Estimates, from a fitted model

Columns: ML-estimated enthalpy of formation [eV per atom]; ML-estimated thermal conductivity [W/(m K)]; ML-estimated incompressibility [GPa]
BaMg(TiO3)2 -3.35 2.85 125
Ru0.6Hf0.4H1.5 -0.29 14.9 160
Mn2O -1.16 9.9 117
Rb2.418Cu5.642Sn3.146H1.794 -0.11 13.3 38.9
Co2PdGe -0.25 25.3 190
Ge6Mn23 -0.14 8.7 84
CoH3 0.09 18.9 97
Yb4Bi -0.54 1.26 30.9